Machine-learning estimates, not calculations

formula  theory  remark  result
Ni₃B(001) deposited on WTe₂(001)  surrogate r2SCAN+rVV10  -  work of separation per unit area 1.38 J/m2
MgCu₂(100) deposited on CdO(100)  surrogate r2SCAN+rVV10  this method failed a lab check: work of separation  work of separation per unit area 1.79 J/m2
Ti₃Se₄(101̄0) deposited on SrAg₅(112̄1)  surrogate r2SCAN+rVV10  -  work of separation per unit area 1.16 J/m2
Al(100) deposited on Ir(111)  surrogate r2SCAN+rVV10  -  work of separation per unit area 5.51 J/m2
NiB(010) deposited on Au(111)  surrogate r2SCAN+rVV10  -  work of separation per unit area 2.46 J/m2
Cr₃Si(110) deposited on tetragonal GeO₂(110)  surrogate r2SCAN+rVV10  this method failed a lab check: work of separation  work of separation per unit area 2.98 J/m2
Li₂PdO₂(011) deposited on CuBS₂(103)  surrogate r2SCAN+rVV10  -  work of separation per unit area 0.78 J/m2
W(110)/Si-terminated V₃Si(111) interface  surrogate r2SCAN+rVV10  this method has passed no lab check, and failed one on pairs that react  interface separation energy 4.68 J/m2
P4/nmm LaOF(101) on R-3m Ba2PCl(01-12)  surrogate r2SCAN+rVV10  -  work of separation per unit area 0.32 J/m2
PaIr₃(111) deposited on Ag₂SO₄(001)  surrogate r2SCAN+rVV10  this method failed a lab check: work of separation  work of separation per unit area 2.24 J/m2
P4/mcc NbTe4(111) on C2/m Nb2Se(100)  surrogate r2SCAN+rVV10  -  work of separation per unit area 1.25 J/m2
Zn(0001) deposited on AuSn(101̄0)  surrogate r2SCAN+rVV10  -  work of separation per unit area 1.12 J/m2